# Approximate values from a learned model for real and hypothetical materials (not first-principles results)

With ML-r²SCAN, we obtain for Cu3Ga3Mn4 (No. 229) a bulk modulus of 98 GPa. With ML-r²SCAN, we obtain for Mg7Si2Ag5Sn7Au17 (No. 63) a bulk modulus of 92 GPa. With ML-r²SCAN, we obtain for Ca4Pd3Bi8 (No. 115) a bulk modulus of 51 GPa. Calculations on NaMn3Ge2Ag6 (No. 12) with ML-r²SCAN yield a bulk modulus of 77 GPa. With ML-r²SCAN, we obtain for Rh3Pt4Zn2 (No. 12) a bulk modulus of 235 GPa. Calculations on Ca3Mn2Mo2P5Pd3 (No. 156) with ML-r²SCAN yield a bulk modulus of 98 GPa. With ML-r²SCAN, we obtain for Hf2RuGe (No. 11) a bulk modulus of 158 GPa. With ML-r2SCAN+U, we obtain for Fr2LiMoF6 (No. 225) a bulk modulus of 43 GPa.